Calculated results with some random noise added

alpha-quartz SiO$_2$, (Ge$_\text{Si}$ + Cu$_\text{i}$) complex by approximate HSE06 (remark: the host may rearrange around Ge_Si–Cu_i(-1)) -> transition level (1+/1-) above E$_v$ 4.97 eV
Al2O3 (R-3c), Pt migration by the interstitial mechanism, corundum, charge +2, unpaired electrons: 2 by approximate r²SCAN (remark: If the spin changes on the way, to 0 unpaired electrons, the barrier in r2SCAN could be as low as 1.50 eV; If the spin changes on the way, to 0 unpaired electrons, the barrier in HSE06 could be as low as 1.47 eV) -> energy barrier for three-dimensional migration 2.59 eV
3C-SiC, (Al$_\text{Si}$ + B$_\text{C}$) complex by approximate HSE06 (remark: at or just beyond a band edge in HSE06) -> donor level (1+/0) above E$_v$ 0.01 eV
GaN, Ga-vacancy-assisted migration of Ga-site In, q = -3 by approximate r²SCAN -> migration energy in the (0 0 1) plane 1.95 eV